Surrogate-model predictions

Task: estimate the ML-r²SCAN+rVV10 result for Cmcm ZrSi(010) on Cmcm LaRh(001).
Answer: work of separation 2.53 J/m²

Task: estimate the ML-r²SCAN+rVV10 result for a cubic yttrium dihydride (110)/β-Li$_{3}$Sb (110) junction (remark: this method failed a lab check: work of separation).
Answer: work of separation 1.07 J/m²

Q: What does ML-r²SCAN+rVV10 give for a hexagonal Y$_{5}$Ge$_{3}$ (10-10)/CsCl-type HoRh (111) junction?
A: The work of separation is 3.05 J/m².

Q: What does ML-r²SCAN+rVV10 give for a L12-ordered CuAu$_{3}$ (111)/rhombohedral rhodium trifluoride (10-14) junction (remark: this method failed a lab check: work of separation)?
A: The work of separation is 1.6 J/m².

Q: What does ML-r²SCAN+rVV10 give for a B2 LiTl (110)/tetragonal zirconium trialuminide (001) junction?
A: The work of separation is 1.49 J/m².

Q: What does ML-r²SCAN+rVV10 give for a tetragonal tungsten trioxide (001)/tetragonal barium peroxide (001) junction?
A: The work of separation is 0.41 J/m².

Q: What does ML-r²SCAN+rVV10 give for a hexagonal ZrNi$_{3}$ (0001)/hexagonal molybdenum diselenide (0001) junction (remark: this method failed a lab check: work of separation)?
A: The work of separation is 1.12 J/m².

Task: estimate the ML-r²SCAN+rVV10 result for a rhombohedral diyttrium carbide (0001)/monoclinic magnesium metavanadate (001) junction (remark: this method failed a lab check: work of separation).
Answer: work of separation 2.85 J/m²

Q: What does ML-r²SCAN+rVV10 give for a hexagonal Zr$_{3}$Al$_{3}$C$_{5}$ (0001)/orthorhombic BiTi$_{8}$O$_{7}$ (010) junction?
A: The work of separation is 2.13 J/m².

Q: What does ML-r²SCAN+rVV10 give for a GdFeO3-type SRO (100)/orthorhombic gadolinium scandate (001) junction (remark: this method failed a lab check: work of separation)?
A: The work of separation is 3.73 J/m².

Task: estimate the ML-r²SCAN+rVV10 result for Pnma Ir3Si4(100) on Pm-3n Nb3Au(100).
Answer: work of separation 4.23 J/m²

Task: estimate the ML-r²SCAN+rVV10 result for a hexagonal lithium phosphide (0001)/hexagonal tungsten diselenide (0001) junction.
Answer: work of separation 0.37 J/m²

Task: estimate the ML-r²SCAN+rVV10 result for a MgCu2-type HfMo$_{2}$ (111)/body-centered cubic potassium (110) junction.
Answer: work of separation 1.21 J/m²

Q: What does ML-r²SCAN+rVV10 give for a matlockite-type barium hydride bromide (001)/trirutile magnesium antimonate (100) junction?
A: The work of separation is 0.75 J/m².

Q: What does ML-r²SCAN+rVV10 give for P63/mmc La(0001) on R-3m Ba3Nb2O8(0001) (remark: this method failed a lab check: work of separation)?
A: The work of separation is 0.74 J/m².

Task: estimate the ML-r²SCAN+rVV10 result for a cubic YIr$_{2}$ (110)/cubic LaZn (110) junction.
Answer: work of separation 3.64 J/m²

Task: estimate the ML-r²SCAN+rVV10 result for a hexagonal beryllium (0001)/orthorhombic ZrPtGe (001) junction.
Answer: work of separation 3.25 J/m²

Task: estimate the ML-r²SCAN+rVV10 result for copper (001) on yttrium orthovanadate (110) (remark: this method failed a lab check: a work of adhesion's change between two substrates).
Answer: work of separation 0.85 J/m²

Task: estimate the ML-r²SCAN+rVV10 result for Ti(0001) on Ta2O5(100) (B-type pentoxide structure) (remark: this method failed a lab check: a work of adhesion's change between two substrates).
Answer: work of separation 3.37 J/m²

Task: estimate the ML-r²SCAN+rVV10 result for a hexagonal LiPd (10-10)/D0a Cu$_{3}$Al (100) junction.
Answer: work of separation 3.33 J/m²

Q: What does ML-r²SCAN+rVV10 give for a NaCl-type thorium monophosphide (100)/hexagonal Ti$_{2}$InN (10-10) junction?
A: The work of separation is 1.29 J/m².

Q: What does ML-r²SCAN+rVV10 give for a C54 RuAl$_{2}$ (111)/monoclinic niobium pentoxide (100) junction?
A: The work of separation is 1.99 J/m².

Task: estimate the ML-r²SCAN+rVV10 result for a cubic cobalt disilicide (110)/MgCu2-type YPt$_{2}$ (100) junction.
Answer: work of separation 3.49 J/m²

Task: estimate the ML-r²SCAN+rVV10 result for P4/mmm FePt(001) on Fm-3m Pd(100).
Answer: work of separation 5.53 J/m²

Q: What does ML-r²SCAN+rVV10 give for a cubic silicon (100)/cubic gallium arsenide (100) junction?
A: The work of separation is 1.84 J/m².

Q: What does ML-r²SCAN+rVV10 give for P-3m1 Sc2C(01-11) on I4/mmm MoSi2(001)?
A: The work of separation is 3.86 J/m².

Task: estimate the ML-r²SCAN+rVV10 result for ruthenium aluminide (110) on molybdenum monoboride (110) (remark: this method has passed no lab check, and failed one on pairs that react).
Answer: work of separation 4.1 J/m²

Task: estimate the ML-r²SCAN+rVV10 result for Fm-3m Rb2S(110) on F-43m ZnTe(110).
Answer: work of separation 0.48 J/m²

Q: What does ML-r²SCAN+rVV10 give for P4mm BaTiO3(100) on R-3 La4Ti3O12(10-14)?
A: The work of separation is 1.58 J/m².

Q: What does ML-r²SCAN+rVV10 give for Cmcm SrSn(111) on P42/mnm Ti2N(111)?
A: The work of separation is 2.15 J/m².

Task: estimate the ML-r²SCAN+rVV10 result for I-42d AgAlSe2(101) on Ibam SiSe2(010).
Answer: work of separation 0.33 J/m²

Task: estimate the ML-r²SCAN+rVV10 result for a cubic lanthanum nitride (100)/cubic copper(I) iodide (100) junction.
Answer: work of separation 1 J/m²